Rough figures, taken from calculations and perturbed at random.

Based on approximate HSE06 hybrid DFT, the dopant energy at the interface relative to that in bulk In0.5Ga0.5As for phosphorus occupying the arsenic site at the boundary between the In0.5Al0.5As layer and the underlying In0.5Ga0.5As(001) (1.44×10¹⁴ cm⁻²) is estimated at about -0.1 eV.
As for Pd migration by the interstitial mechanism in LaAlO3 (R-3c, rhombohedral, charge 0), the migration barrier for 3D percolation with approximate r2SCAN meta-GGA comes out at 0.4 eV.
When the Ta_{Zr}-V_{Zr} associate in monoclinic zirconium oxide (P2_1/c, monoclinic) (remark: the host may rearrange around Ta_Zr–v_Zr(0)) is treated with approximate HSE06 hybrid DFT, the (0/3-) thermodynamic transition level below the conduction band edge is 3.13 eV.
For substitutional Te on Ge or Si sites at the Si0.5Ge0.5/Si(001) interface (0.84×10¹⁴ cm⁻²) (remark: the alloy is an ordered stand-in), approximate r2SCAN meta-GGA gives the dopant energy at the interface relative to that in bulk Si0.5Ge0.5 as -0.02 eV.
Based on approximate HSE06 hybrid DFT, the binding energy of the complex for neutral defects (positive means attraction) for the Mg_{Al}-Zr_{Al} associate in alpha-aluminium oxide (R-3c, rhombohedral) is estimated at 6.13 eV.
The entry for the Si_{Ga}-H_{i} associate in wurtzite gallium(III) nitride records the approximate r2SCAN meta-GGA metastable (+/0) thermodynamic transition level above the valence band edge as about 0.93 eV.
For a system consisting of C on Si's site next to Zn on Si's site in diamond cubic Si (Fd-3m), the approximate HSE06 hybrid DFT (0/-) thermodynamic transition level above the valence band edge is about 0.89 eV.
Checked the approximate HSE06 hybrid DFT binding energy of the complex for neutral defects (positive means attraction) for S on O's site next to interstitial H in β-Ga2O3 (C2/m) and got about -0.5 eV.
For the minimum energy found with respect to the nearest pair for charge -1 and defect–defect distance 4.54 Å of the Sr_{Hf}-Ta_{Hf} associate in monoclinic hafnium dioxide (P2_1/c, monoclinic), approximate r2SCAN meta-GGA yields about 0.5 eV.
For a system consisting of C on O's site next to Ge on Al's site in alpha-Al2O3 (R-3c), the approximate HSE06 hybrid DFT metastable (2+/+) thermodynamic transition level above the valence band edge is 2.15 eV.
This section concerns the tetragonal ThOSe(001)/P-AuBr(001) interface, whose barrier height for holes going from ThOSe to AuBr in approximate r²SCAN+rVV10 with HSE06 band edges is about 0.67 eV.
